| formula | space group | case | method | remark | result |
|---|---|---|---|---|---|
| Ti₃Mo/HfSiO₄ gate stack | - | - | ML-r2SCAN | a learned potential made the glass; this method failed a lab check | effective work function 3.97 eV |
| SnO₂/MoSe₂ monolayer insulator-semiconductor interface | - | - | ML-r²SCAN with hybrid band edges | a learned potential made the glass; this method failed a lab check | electron injection barrier -1.82 eV |
| Sr2TmSbO6 | C2/m | - | ML-r2SCAN | - | electron effective mass m* 0.45 m_e |
| Hg₃Mg₆Ca₃Sb₈ | I-43d | temperature: 300 K | ML-r2SCAN | - | phonon thermal conductivity of the isotopically pure crystal 0.58 W/(m·K) |
| HgCaSe₂ | Pmn2₁ | - | ML-r2SCAN | - | r2SCAN-BTE orientationally averaged lattice thermal conductivity at 300 K in the isotopically pure limit 0.66 W/(m·K) |
| I impurity in Al at T = 400 K | - | - | ML-r2SCAN | - | free energy change per solute atom on segregation from the bulk to grain boundaries -1.81 eV |
| Co₇Mg₄Ge | Amm2 | - | ML-r2SCAN | - | resistivity ρ at 300 K 28.6 μΩ cm |
| Ge2NbMo2Te5 | I-42m | temperature: 300 | ML-r²SCAN+rVV10 | - | r2SCAN-BTE orientationally averaged lattice thermal conductivity at 300 K in the isotopically pure limit 10.4 W/(m·K) |